# Machine-learning estimates for real and hypothetical materials (not first-principles results)

ordered NiSb$_{0.5}$As$_{1.5}$ (Pm, #6)
functional: ML-DFT (r2SCAN)
stiffness matrix element C$_{13}$: 69 GPa

AsP2O7 (P1)
functional: ML-DFT (r2SCAN)
hole DOS mass m$_{dh}$: 7.6 m0

Na$_2$Se (Pnma, #62)
functional: ML-r2SCAN + spin-orbit coupling
conduction-band spin splitting: 0.0 meV

TiAl$_3$(112) grown on Ta(100)
functional: ML-r2SCAN+rVV10
interfacial contact potential: 0.29 eV

GeInLiSe$_4$ (I-4, #82)
functional: ML-r2SCAN+rVV10 and r2SCAN
IR intensity of the most intense mode: 455 km/mol

ordered Cd$_{0.5}$Zn$_{0.5}$O (P-4m2, #115)
functional: ML-DFT (r2SCAN)
max. thickness-shear k²: 18.1 %

ordered ZnTe$_{0.25}$S$_{0.75}$ (R3m, #160)
functional: ML-DFT (r2SCAN)
estimated V(dE_g/dV): -1.48 eV

LaO$_4$Pa (P2/c, #13)
functional: ML-DFT (r2SCAN)
average energy of the polar longitudinal-optic modes: 67.5 meV

Ge$_3$HfTh$_4$ (I4/mcm, #140)
functional: ML-DFT (r2SCAN)
−ε$_1$/ε$_2$ at 633 nm: 0.08

Co$_2$F$_{11}$OZn$_4$ (Amm2, #38)
functional: ML-r2SCAN+U
κ$_L$,min: 1.21 W/m·K

MgP$_2$ (Pna2$_1$, #33)
functional: ML-DFT (r2SCAN)
zero-point energy (ZPE): 50.2 meV per atom

Hf$_2$MoNbO$_{13}$V$_3$ (Cm, #8), temp. 300 K
functional: ML-r2SCAN+U
phonon frequency below which 90% of the heat is carried: 177 cm⁻¹

Ru$_2$Sc$_4$SnZn (R-3m, #166)
functional: ML-DFT (r2SCAN)
RMS Fermi velocity: 4.52 ×10⁵ m/s

C$_3$Ge$_3$La$_6$STe$_4$Y (P4/mmm, #123)
functional: ML-r2SCAN+rVV10
minimum unscreened ħω_p over polarizations: 0.80 eV

ScHgCsF6 (P312)
functional: ML-DFT (r2SCAN)
m$_e$* in the ab plane: 0.94 m0

LaPt2Ga7 (I4/mmm)
functional: ML-DFT (r2SCAN)
SOC-corrected formation energy: -0.62 eV atom⁻¹